Machine-learning estimates, not calculations

According to estimated HSE06, interstitial Cr next to interstitial O in monoclinic HfO2 (remark: shallow levels aren't counted) has a charge transition level (+4/+3) below the conduction band minimum of 4.56 eV.